Machine-learning estimates, not calculations

bcc Cs(110)/tetragonal AgAlS2(101) junction / estimated r²SCAN+rVV10 (remark: this method failed a lab check: work of separation) / work of separation (WoS): 0.91 J/m^2
B35 CoSn(20-21)/hexagonal TaB2(0001) junction / estimated r²SCAN+rVV10 / work of separation (WoS): 3.94 J/m^2
Cmcm VB(010) on P42/mnm RuO2(101) / estimated r²SCAN+rVV10 / work of separation (WoS): 4.54 J/m^2
orthorhombic PdGe(011)/hexagonal Ti2GaC(0001) junction / estimated r²SCAN+rVV10 / work of separation (WoS): 3.65 J/m^2
cubic CoGa(110)/hexagonal WC(11-20) junction / estimated r²SCAN+rVV10 / work of separation (WoS): 3.89 J/m^2
cubic Ar(110)/tetragonal CuInSe2(101) junction / estimated r²SCAN+rVV10 / work of separation (WoS): 0.16 J/m^2
cubic TiC(100)/tetragonal Na3PaF8(110) junction / estimated r²SCAN+rVV10 (remark: this method failed a lab check: work of separation) / work of separation (WoS): 0.46 J/m^2
Cu3Au-type HfIr3(110)/B3 BeTe(110) junction / estimated r²SCAN+rVV10 (remark: this method failed a lab check: work of separation) / work of separation (WoS): 2.7 J/m^2